ML estimates for materials that may not exist (not calculations).

According to ML-hybrid DFT (HSE06), Li on Sr's site in Sr7GeN6 (Pbcn) (remark: further charges may be stable) has an acceptor ionization energy (0/-1) of 0.47 eV. According to ML-hybrid DFT (HSE06), In14NbS14 (P-1) has an estimated band gap E_g of 0.47 eV. According to ML-DFT (r2SCAN), an isolated La solute atom in elemental tin (I4_1/amd, no. 141) has a dissolution energy from the elemental solute of -1.61 eV. At the ML-hybrid DFT (HSE06) level, KTaS3 (Pm-3m, no. 221) shows an optical permittivity ε_opt of 9.9. At the ML-RPBE level, Ta3Mo4Sb(10-11) surface (R3, no. 146) shows a N adsorption energy (RPBE) of -1.90 eV. At the ML-r2SCAN with HSE06's shift level, amorphous Si27Te57S16 (remark: a learned potential made the glass; this method failed a lab check) shows an estimated Tauc gap of 1.07 eV. According to ML-DFT (r2SCAN), the (201) surface of ScVCu4Zn2 (P4/mmm) has a surface energy of 1.71 J/m2. According to ML-DFT (r2SCAN), K9Mg28Zn5As4P21 (P-1, no. 2) has a shear modulus of 28.6 GPa. At the ML-r2SCAN+rVV10 with HSE06 band edges level, MoSSe monolayer (Se side down) in contact with TiS2 (remark: this method failed a lab check) shows a Schottky barrier height for electrons of 1.81 eV. According to ML-r2SCAN with HSE06 band edges, Al_Ti in Mg6TiO8 (Fm-3m, no. 225) (remark: further charges may be stable) has an acceptor ionization energy (0/-1) of 1.49 eV. According to ML-r2SCAN+rVV10, a Ce (111)/anti-CdI2-structured Nb2C (01−12) stack (remark: this method failed a lab check) has a work of separation of 3.21 J/m2. According to ML-r2SCAN+rVV10 with HSE06 band edges, VN (100) deposited on MgGeAs2 (001), coincidence cell 2 (remark: this method failed a lab check) has a Schottky barrier height for electrons of 1.07 eV. At the ML-DFT (r2SCAN) level, BaSi2S5 (I-42m, no. 121) shows an electron band mass of 0.95 m0. According to ML-r2SCAN+rVV10, a Ni3Si (100)/HoN (100) junction (remark: this method failed a lab check) has a work of separation of 2.52 J/m2. According to ML-r2SCANh, silver tungsten oxide (C2, no. 5) has an optical permittivity ε_opt of 4.54. At the ML-r2SCAN with HSE06's shift level, amorphous Ge26Sb9Se65 (at.%) (remark: a learned potential made the glass; this method failed a lab check) shows an estimated Tauc gap of 1.63 eV. At the ML-HSE06+SOC level, the Al0.8125In0.1875As/Ge0.375Si0.625 heterojunction grown on Ge(110) (remark: this method failed a lab check) shows a conduction-band edge of Si0.625Ge0.375 above that of In0.1875Al0.8125As of -0.24 eV. According to ML-DFT (r2SCAN), TaTi5Ni6Pd2 (Pmm2, no. 25) has a shear modulus of 51 GPa. According to ML-DFT (r2SCAN), Mn5Nb2In3Pd20 (Cmcm) has a shear modulus of 60 GPa. According to ML-DFT (r2SCAN), Li4NBr (R-3m, no. 166) (T = 300 K) has a k_L (no isotope scattering) of 3.5 W/(m K). At the ML-HSE06+SOC level, the Ga0.5625In0.4375Sb/Ga0.0625Al0.9375As heterojunction grown on GaSb(001) (remark: this method failed a lab check) shows a conduction-band edge of Al0.9375Ga0.0625As above that of In0.4375Ga0.5625Sb of -0.05 eV. According to ML-DFT (r2SCAN), Li2Y2TiS6 (F-43m, no. 216) has an effective mass of a hole (m*_h) of 0.85 m0. At the ML-DFT (r2SCAN) level, TaW2 (Fmmm, no. 69) shows a bulk modulus B_0 of 279 GPa. At the ML-r2SCAN+rVV10 level, RbCs2BiCl6 (R3, no. 146) shows an effective mass of a hole (m*_h) of 10.1 m0. At the ML-r2SCAN, quasi-harmonic to first order level, copper(II) gallate (I-42d, no. 122) shows an α_V/3 at 300 K (r2SCAN) of 3.7 ppm/°C. According to ML-r2SCAN with hybrid band edges, a-Al0.7Er0.3O1.5 on WSe2 monolayer (remark: a learned potential made the glass; this method failed a lab check; 4f levels left out) has a conduction band offset (CBO, Al0.7Er0.3O1.5 relative to WSe2) of 1.84 eV. At the ML-DFT (r2SCAN) level, Cs2RbH3(001) surface (I4/mmm, no. 139) (from the bulk band edges) shows an ionization potential (IP) of 3.10 eV. According to ML-DFT (PBEsol), HfEr2H4 (Fd-3m, no. 227) (remark: 4f levels left out) has an estimated band gap E_g of 0.00 eV. At the ML-DFT (r2SCAN) level, Zr5Ge3 on BeTe(110) shows an interface energy per unit area of 0.57 J/m2. According to ML-HSE06+SOC, the MgSe/Mg0.5Hg0.5Te heterojunction grown on CdTe(001) (remark: this method failed a lab check) has a conduction-band edge of Hg0.5Mg0.5Te above that of MgSe of -0.59 eV. At the ML-r2SCAN+U level, Hg6MnO8(011) surface (Cmmm, no. 65) shows a surface energy of 0.41 J/m2. At the ML-DFT (r2SCAN) level, Ce(BrO3)2F2 (Pna2_1, no. 33) shows an estimated band gap E_g of 1.43 eV.